Surrogate-model predictions

ML-predicted r2SCAN+rVV10 predicts that Pnma Pt$_{2}$Ge$_{3}$ (100) grown on Fm$\bar{3}$m ThP (100) has a work of separation of 2.1 J/m².
ML-predicted r2SCAN+rVV10 gives I41/amd Sn(110) on F-43m CdTe(111)B (remark: this method failed a lab check: work of separation) a work of separation of 0.7 J/m².
ML-predicted r2SCAN+rVV10 gives Pbam Bi$_{2}$Al$_{4}$O$_{9}$ (010) grown on F$\bar{4}$3m ZnSe (110) a work of separation of 0.4 J/m².
ML-predicted r2SCAN+rVV10 gives P6$_{3}$/mmc Hf (10$\bar{1}$0) grown on P2$_{1}$3 RhSi (100) a work of separation of 4 J/m².
ML-predicted r2SCAN+rVV10 predicts that Fm$\bar{3}$m Rh$_{2}$P (110) grown on I$\bar{4}$2d CuGaS$_{2}$ (101) (remark: this method failed a lab check: work of separation) has a work of separation of 1.2 J/m².
ML-predicted r2SCAN+rVV10 gives I4/mmm NbPd3(112) on Pnma SnSe(100) (remark: this method failed a lab check: work of separation) a work of separation of 1.6 J/m².
ML-predicted r2SCAN+rVV10 predicts that Pm$\bar{3}$m HfRu (100) grown on I4/mmm TiH$_{2}$ (101) has a work of separation of 3.5 J/m².
ML-predicted r2SCAN+rVV10 gives Cmcm ScGe (001) grown on P4bm Ba$_{2}$TiSi$_{2}$O$_{8}$ (110) (remark: this method failed a lab check: work of separation) a work of separation of 1.6 J/m².